Values estimated by a neural network for real and hypothetical materials (not simulated directly):

ML-DFT-HSE06 run on Ca2NbVO6 (P-1) finished: electronic contribution to the dielectric constant = 4.87
ML-DFT-r2SCAN run on (101)-oriented Al4BaPdScTh2 surface (#8) finished: surface energy γ = 1.03 J/m²
ML-r2SCAN+rVV10 with HSE06 band edges run on SiC (110) (F-43m)/CaZrO3 (100) interface finished: band offset VBM(film) − VBM(substrate) = 2.66 eV
ML-evGW0 run on AlNbO3 (aluminum niobium oxide) (#8) finished: estimated energy band gap = 2.66 eV
an ML model of a dielectric-dependent hybrid+SOC run on Bi0.5La0.5ScO3/SrZrO3 interface, strained to LaScO3 (001) (remark: this method failed a lab check) finished: band offset VBM(first layer) − VBM(second layer) = 1.21 eV
ML-DFT-r2SCAN run on Sc-Nb compound ScNb (#129) (remark: without LO-TO splitting) finished: ω_max(Γ) = 213 cm^-1
ML-DFT-HSE06 run on CuN6H8O4·2H2O (#2) finished: estimated energy band gap = 3.93 eV
ML-DFT-r2SCAN run on Al9Nb2 (C2/m) finished: G = 75 GPa
ML-r2SCAN with HSE06 band edges run on As6HgSi3Zn2 (#33), Cr replacing Zn (remark: further charges may be stable) finished: (+1/0) CTL above the VBM = 0.25 eV
ML-DFT-r2SCAN run on V12NiPt3 (P1) finished: formation energy per atom = -0.36 eV/atom
ML-HSE06+SOC run on Al0.625In0.375P/Mg0.6875Zn0.3125S interface, strained to GaAs (110) (remark: this method failed a lab check) finished: band offset CBM(second layer) − CBM(first layer) = 0.18 eV
ML-DFT-r2SCAN run on PtAs3 (platinum arsenide) (#115), (110) surface finished: workfunction = 4.88 eV
ML-r2SCAN with HSE06 band edges run on ZrGa2 contact to ZnO (000-1) (remark: this method failed a lab check) finished: electron injection barrier = 0.14 eV
ML-r2SCAN+rVV10 with HSE06 band edges run on P63mc GaN(11-20) on Pnma Tl2BeF4(100) finished: band offset VBM(film) − VBM(substrate) = 1.28 eV
ML-PBEsol+U run on AgNpBr6 (C2/m) finished: electronic contribution to the dielectric constant = 5.96
ML-DFT-HSE06 run on LiGaS2 (lithium gallium sulfide) (#122), (110) surface, from the bulk band edges finished: VBM depth below vacuum = 7.06 eV